Crystal; Space group; Case; Functional; Remark; Result
NaReF6; P42/mcm; -; ML-r2SCAN; -; shear elastic modulus 9 GPa
Bi3Sr on amorphous Al2O3; -; -; ML-r2SCAN; "a learned potential made the glass; this method failed a lab check"; effective metal work function 3.6 eV
Sm4Zn4TeSe7; P21/c, monoclinic; -; ML-r2SCAN; 4f levels left out; estimated E_g 0.8 eV
KNb0.75Ta0.25O3/SrTiO3 heterojunction, strained to Ca0.5Pb0.5SnO3 (001); -; -; an ML model of a dielectric-dependent hybrid with spin–orbit coupling; this method failed a lab check; barrier height for electrons going from KTa0.25Nb0.75O3 to SrTiO3 0.5 eV
K2SiSe3; C2/m, monoclinic; -; ML-r2SCAN+rVV10; -; electron band mass 0.9 m_e
Zr; P63/mmc, hexagonal; dilute limit of Cu doping; ML-r2SCAN; -; heat of solution ΔH_sol from the pure element 0.6 eV
Au(001) deposited on rhombohedral perovskite-type LaAlO3(10−14); -; -; ML-r2SCAN+rVV10; this method failed a lab check; work of separation W_sep 0.9 J m⁻²
(Ga2O3)0.41(La2O3)0.299(ZrO2)0.291 glass; -; -; ML-r2SCAN with HSE06's shift; "a learned potential made the glass; this method failed a lab check"; estimated Tauc gap energy E_T 4.9 eV
Ba3GeH3; R-3; Se on H's site; an ML model of the study of a defect (r2SCAN+rVV10, against HSE06's band edges); further charges may be stable; mid-gap defect formation energy in the most favourable chemical-potential limit 1.3 eV
Ge9Si18Sb17S56 glass (at.%); -; -; ML-r2SCAN+D3; a learned potential made the glass; formation energy per atom -0.4 eV/atom
TlSe (thallium selenide); I4/mcm, tetragonal; -; ML-r2SCAN+rVV10; without LO-TO splitting; maximum zone-center phonon frequency (no LO-TO splitting) 196 1/cm
P63/mmc Ta3AlC2(0001) on R-3c Al2O3(0001); -; -; ML-r2SCAN+rVV10 with HSE06 band edges; this method failed a lab check; φ_Bn 3.8 eV